A machine-learned model estimated all of the following values to approximate the stated functional; they are not calculations or measurements. Some random noise has been added.

Q: What is the estimated r2SCAN+rVV10 interfacial work of separation for Ca(111) bonded to N-ended Ta2N(11-21) (ε-Fe2N structure) with O at 6.9 atoms per nm² in between (remark: this method has passed no lab check, and failed one on pairs that react)? A: 1.61 J/m2.
For A-type sesquioxide-type La2O3(0001) coated with Bi(0001), with 3.3 atoms/nm² of O at the boundary (remark: not checked against measurements), estimated r2SCAN gives the interfacial work of separation (both surfaces relaxed, impurity retained by the one that binds it more strongly) as about 0.53 J/m².
In the case of an interface holding H at 0.31 monolayer coverage between Al3Sc(111) and B-ended VB2(0001) (aluminium diboride structure) (remark: this method has passed no lab check, and failed one on pairs that react), the interfacial work of separation (both surfaces relaxed, impurity retained by the one that binds it more strongly) from estimated r2SCAN+rVV10 is 2.7 J/m2.
The estimated r2SCAN+rVV10 value of the work of separation (relaxed separated slabs minus the joined interface, per unit area, with the impurity on its preferred side) for an interface holding F at 9.9 atoms per nm² between Ru(0001) and tugarinovite-type MoO2(010) (remark: this method has passed no lab check, and failed one on pairs that react) is about 1.7 J/m2.
The short answer is that the estimated r2SCAN relaxed adhesion energy (work per area to split the interface, minimized over which surface keeps the impurity) for the TiN(001)/CoSi(110) (FeSi structure) interface after the addition of H at 11.1 atoms per nm² (remark: not checked against measurements) is about 0.05 J/m².
Entry for the Sb(0001)-on-C54-type TiSi2(001) interface carrying S at a dose of 1.2e15 cm^-2 (remark: not checked against measurements): estimated r2SCAN film-substrate work of separation (including relaxation, with the impurity remaining on the surface where it is more stable) = 0.03 J/m2.
Based on estimated r2SCAN+rVV10, the relaxed film-substrate work of separation for the Ni(111)/monoclinic tungsten trioxide-type WO3(010) junction incorporating S at 12.6 atoms per nm² (remark: this method failed a lab check: a work of adhesion's change between two substrates) is estimated at 0.4 J/m².
Entry for the CuAu(101)/calcium hexaboride-type YB6(111) stack with 4.3e14 atoms/cm² of H between the layers (remark: not checked against measurements): estimated r2SCAN relaxed separation work = 0.95 J/m².
The estimated r2SCAN+rVV10 functional places the relaxed separation work for Sn(100) deposited over 2.8e14 C atoms per square centimetre on HfSi(210) (FeB structure) (remark: this method has passed no lab check, and failed one on pairs that react) at 1.4 J/m².
This section concerns the NiAl(110)-on-CuAl2-type Ni2B(112) interface carrying 0.50 ML of H (remark: not checked against measurements), whose relaxed work of adhesion in estimated r2SCAN is 1.9 J/m2.
The value we adopt for the estimated r2SCAN+rVV10 work of separation (relaxed, with the impurity staying on whichever surface gives the lower energy) of the Ru(0001)/β-YF3-type YF3(001) junction incorporating a sheet density of 8.0e14 B atoms per cm² (remark: this method failed a lab check: a work of adhesion's change between two substrates) is 1.0 J/m2.
Checked the estimated r2SCAN relaxed adhesion energy (work per area to split the interface, minimized over which surface keeps the impurity) for Na(110) bonded to ruthenium diboride-type OsB2(110) with N at a coverage of 0.44 ML in between (remark: not checked against measurements) and got 1.8 J/m2.
For NiAl(110) on ε-TaN-type TaN(11-20) with 2.9 atoms of Al per square nanometre between them (remark: this method has passed no lab check, and failed one on pairs that react), the interfacial work of separation at the estimated r2SCAN+rVV10 level of theory is about 1.40 J/m2.
Entry for Sr(001)/orthorhombic perovskite-type LaScO3(100) with Cr at 1.88 monolayer coverage between film and substrate (remark: not checked against measurements): estimated r2SCAN work of separation = 0.9 J/m2.
For the relaxed film-substrate work of separation of Sn(100)/β-silicon nitride-type Si3N4(0001) with Zr at 1.25 monolayer coverage between film and substrate (remark: this method failed its lab check), estimated r2SCAN+rVV10 yields 2.68 J/m².
If estimated r2SCAN is used for the Au(111)/CuAl2-type Ta2Si(112) boundary decorated with S at 10.3 atoms per nm² (remark: not checked against measurements), the resulting impurity-modified work of separation is about 0.2 J/m2.
We consider In(101) bonded to rock salt-type SrO(001) with B at an areal density of 4.2 nm^-2 in between (remark: not checked against measurements), for which the estimated r2SCAN relaxed work of separation (impurity left on the energetically preferred surface) is 0.6 J/m².
